Estimates for ideal, clean interfaces

We ran surrogate r2SCAN+rVV10 on trigonal TiSe2(0001)/H-phase Ti2AlN(0001) and found that its work of separation W_sep is 2.73 J/m^2.
When CsCl-type YAg(110)/hexagonal AuSn(10-11) is calculated with surrogate r2SCAN+rVV10, the work of separation W_sep is 2.31 J/m^2.